We used a machine-learned model to estimate what the named method would give for every value below; these are not calculations or measurements. Some random noise has been added.

The interfacial work of separation obtained with ML-predicted r2SCAN for Ta(110) in contact with rock salt-type TiN(001) across an interface containing F at a dose of 1.1e15 cm^-2 (remark: not checked against measurements) is about 0.7 J/m².
The impurity-modified work of separation that ML-predicted r2SCAN assigns to the Al(001)/Ti-ended TiB2(0001) (aluminium diboride structure) stack with H at 1/3 monolayer coverage between the layers (remark: not checked against measurements) is about 3.1 J/m².
[ML-predicted r2SCAN+rVV10] The relaxed adhesion energy (work per area to split the interface, minimized over which surface keeps the impurity) for AgMg(110) on rhombohedral MoB2-type MoB2(10-14) with a sheet density of 4.3e14 S atoms per cm² trapped beneath the film (remark: this method has passed no lab check, and failed one on pairs that react) is 1.8 J/m2.
The work of separation (relaxed, with the impurity staying on whichever surface gives the lower energy) for the Bi(0001)/Ta-ended aluminium diboride-type TaB2(0001) interface after the addition of H at a dose of 4.8e14 cm^-2 (remark: this method has passed no lab check, and failed one on pairs that react), according to ML-predicted r2SCAN+rVV10, is about 1.3 J/m2.
